Surrogate-model predictions

* Pnma MgB4(001) on P63/mmc SrCuAs(10-10): surrogate r2SCAN+rVV10 interface separation energy 1.35 J/m²
* LaBi(100) on top of Mo$_{3}$Al$_{2}$C(110): surrogate r2SCAN+rVV10 interface separation energy 1.91 J/m²